Estimates from a network trained on simulations (not calculations)

We ran ML-r2SCAN+U+rVV10 on Br₃Fe in R3̄ (remark: without LO-TO splitting) and found that its top optical phonon is 251 cm-1. We ran ML-r2SCAN on Ca4AsPSe in C2/c (remark: without LO-TO splitting) and found that its top optical phonon is 299 cm-1. When BiCo₂GaNb₂ in I4̄2d is calculated with ML-r2SCAN (remark: without LO-TO splitting), the top optical phonon is 289 cm-1. We ran ML-r2SCAN+rVV10 on ZnCoS2 in I-42d (remark: without LO-TO splitting) and found that its top optical phonon is 333 cm-1. When ordered LiBSe₁.₅S₀.₅ in C2 is calculated with ML-r2SCANh (remark: without LO-TO splitting), the top optical phonon is 662 cm-1. We ran ML-r2SCAN on CGaNb₂ in P6₃/mmc (remark: without LO-TO splitting) and found that its top optical phonon is 633 cm-1. We ran ML-r2SCAN+rVV10 on I₇Nb₃Se in P3m1 (remark: without LO-TO splitting) and found that its top optical phonon is 307 cm-1. When Ba3SrZr14O32 in C2 is calculated with ML-r2SCAN (remark: without LO-TO splitting), the top optical phonon is 768 cm-1. When Hf₃Li₂Mg₂N₆ in R3̄m is calculated with ML-r2SCAN (remark: without LO-TO splitting), the top optical phonon is 703 cm-1. We ran ML-r2SCAN on Y3VO7 in R3m (remark: without LO-TO splitting) and found that its top optical phonon is 893 cm-1. We ran ML-r2SCAN on BaO₄Sn₃ in P3̄ (remark: without LO-TO splitting) and found that its top optical phonon is 631 cm-1. We ran ML-r2SCAN+rVV10 on ordered Cd₀.₂₅Zn₀.₇₅P₂ in I4̄ (remark: without LO-TO splitting) and found that its top optical phonon is 477 cm-1. We ran ML-r2SCAN on IrLa2RuO6 in P21/c (remark: without LO-TO splitting) and found that its top optical phonon is 623 cm-1. We ran ML-r2SCAN on Ba4Ce3O10 in I4/mmm (remark: without LO-TO splitting) and found that its top optical phonon is 631 cm-1. We ran ML-HSEsol on BInP₂ in Pna2₁ (remark: without LO-TO splitting) and found that its top optical phonon is 705 cm-1. We ran ML-r2SCAN on Nd3Si6N11 in P4bm (remark: without LO-TO splitting) and found that its top optical phonon is 1147 cm-1. We ran ML-r2SCANh on Bi₂Te₉Ti₃ in P2₁/m (remark: without LO-TO splitting) and found that its top optical phonon is 260 cm-1. When Mg₂NiO₃ in Immm is calculated with ML-PBEsol+U (remark: without LO-TO splitting), the top optical phonon is 529 cm-1. We ran ML-r2SCAN on Mo₃NbRh₁₃Sb in I4mm (remark: without LO-TO splitting) and found that its top optical phonon is 255 cm-1. When Mn₂O₈SeSi in C2/c is calculated with ML-r2SCAN+U (remark: without LO-TO splitting), the top optical phonon is 909 cm-1. We ran ML-r2SCAN on Bi5Sn2O12 in C2/m (remark: without LO-TO splitting) and found that its top optical phonon is 612 cm-1. We ran ML-r2SCANh on O₅Sc₂Zn₂ in P2₁/c (remark: without LO-TO splitting) and found that its top optical phonon is 697 cm-1. When AlBCaO₆Si in C2 is calculated with ML-r2SCAN (remark: without LO-TO splitting), the top optical phonon is 1151 cm-1. When BiK₄LuO₉Sb₂ in P1 is calculated with ML-r2SCAN (remark: without LO-TO splitting), the top optical phonon is 725 cm-1.